Estimates, from a fitted model

# ML-estimated E_g [electron volts]; ML-estimated thermal conductivity [W/(cm K)]; ML-estimated melting point T_m [K]; ML-estimated volume modulus [GPa]; ML-estimated highest optical phonon frequency [cm-1]
PdS2O8 | 2.02 0.059 653 25.2 1200
As0.21Ga1.79CuS3.5 | 2.21 0.0257 1232 61 390
CsBa3Yb6HoSe14 | 1.73 0.0088 1698 48.4 210
SrBiSeO | 1.09 0.0141 1314 50 460
Sr2MgTeO6 | 4.29 0.0350 2179 140 790
Y5HO8 | 5.46 0.0367 2260 139 1200
Ca2Zn0.03Mg0.97As2 (calcium zinc magnesium arsenide) | 1.79 0.0201 1585 47.2 290
C30.6Ru5.4H30O6 | 3.30 0.0274 521 13.4 3300